Output of a DFT surrogate for real and hypothetical materials (not simulated directly)

[ML-DFT (r2SCAN)] amorphous SiO2/HfO2 with an oxide layer of 75% Nb and 25% Na (remark: a learned potential made the glass; this method failed a lab check; the HfO2 is largely crystalline): ΔVth = -0.650 V